Properties predicted by machine learning for known or invented materials (not first-principles results):

I41/amd TbPO4(110) on F-43m InAs(110)
functional: ML-r2SCAN+rVV10
remark: this method failed a lab check
work of separation W_sep: 0.46 J m-2

AgGaO(SO₄) (space group Fm3̄m, cubic)
functional: ML-DFT (r2SCAN)
remark: without LO-TO splitting
highest phonon wavenumber at q = 0 (without LO–TO splitting): 1183 cm⁻¹

V₂Zr₂C₃ (311̄) surface (space group C2/m, monoclinic)
functional: an ML model of the study of adsorption in HSE06+D4 (starting from r2SCAN's structures)
adsorption energy of carbon from HSE06 with the D4 dispersion correction: 0.99 eV

AuO₂ (112) surface (space group Pnma, orthorhombic)
functional: ML-r2SCAN+rVV10
surface energy γ: 0.65 J m-2

Ca6AgIn2 (space group P42/mnm)
functional: ML-DFT (r2SCAN)
Drude plasma frequency: 2.06 eV

C₂₂H₂₆N₄O₂S₂ (space group P1̄, triclinic)
functional: ML-DFT (r2SCAN)
remark: without LO-TO splitting
highest phonon wavenumber at q = 0 (without LO–TO splitting): 3207 cm⁻¹

Y₂TiIr₄In₃ (space group I4̄m2, tetragonal)
functional: ML-DFT (r2SCAN)
Drude plasma frequency: 3.01 eV

Rb₂SnAs₂ (010) surface (space group Ibam, orthorhombic)
functional: ML-r2SCAN+rVV10
ionization energy: 2.93 eV

PtSe₂ monolayer in contact with Tl (0001)
functional: ML-r2SCAN+rVV10 with HSE06 band edges
remark: this method failed a lab check
n-type barrier height: 0.59 eV

LiAgHg₂Br₆ (space group R3̄, rhombohedral)
functional: ML-r2SCAN+rVV10
average electron effective mass: 0.34 m_0

non-crystalline Co₁₉Te₄Se₇₇
functional: ML-r2SCAN+rVV10
remark: a learned potential made the glass
formation energy: -0.13 eV atom⁻¹

non-crystalline 45SrO·38SiO₂·17TiO₂
functional: ML-DFT (r2SCAN)
remark: a learned potential made the glass
formation energy: -3.20 eV atom⁻¹

Fe₇Al₁₂ (314) surface (space group I4/mmm, tetragonal)
functional: ML-RPBE
RPBE adsorption energy of C: 1.92 eV

F in Pd at 450 K
functional: ML-DFT (r2SCAN)
free energy of grain boundary segregation: -0.74 eV

CaPt2Sn (space group P63/mmc)
functional: ML-DFT (r2SCAN)
predicted bandgap: 0.00 eV

junction between Si and Ge₀.₂₈₁₂₅Si₀.₇₁₈₇₅, pseudomorphic on GaAs(110)
functional: ML-HSE06 with spin–orbit coupling
remark: this method failed a lab check
valence band lineup (first layer measured from the second layer): -0.15 eV